Crystal	Theory	Remark	Formation energy [eV per atom]
a-Hf₀.₇₈Sr₀.₂₂O₀.₇₁N₀.₇₁	ML-r2SCAN+rVV10	a learned potential made the glass	-2.6
a-(SiO₂)₀.₆₃₁(La₂O₃)₀.₁₂₅(TiO₂)₀.₁₇₉(B₂O₃)₀.₀₆₅	ML-r2SCAN+rVV10	a learned potential made the glass	-3.2